Estimates for ideal, clean interfaces

surrogate r²SCAN+rVV10 predicts that I23 Bi12SiO20(100) with a Pnma BaBr2(100) overlayer has a work of separation of 0.6 J/m².

surrogate r²SCAN+rVV10 predicts that Pnma Sr3GeO(010) with a Fm-3m Pt(100) overlayer (remark: this method failed a lab check: work of separation) has a work of separation of 2.4 J/m².

surrogate r²SCAN+rVV10 predicts that I-42d CuPN2(101) with an I4/mmm MoSi2(001) overlayer (remark: this method failed a lab check: work of separation) has a work of separation of 2.8 J/m².

surrogate r²SCAN+rVV10 predicts that P6_3/mmc Nb2GaC(0001) with a Fm-3m Rh(111) overlayer has a work of separation of 6 J/m².

surrogate r²SCAN+rVV10 predicts that Pmmm KAuO2(001) with a Fm-3m Pd(111) overlayer (remark: this method failed a lab check: work of separation) has a work of separation of 0.5 J/m².

surrogate r²SCAN+rVV10 predicts that P6_3/mmc InSe(0001) with an I4/m Ti5Se4(100) overlayer (remark: this method failed a lab check: work of separation) has a work of separation of 0.3 J/m².

surrogate r²SCAN+rVV10 predicts that F-43m InAs(110) with a P4/mmm SrNb4O6(001) overlayer (remark: this method failed a lab check: work of separation) has a work of separation of 0.9 J/m².

surrogate r²SCAN+rVV10 gives Pm-3m Sc3InN(100) with a Pm-3n V3Si(110) overlayer a work of separation of 3.5 J/m².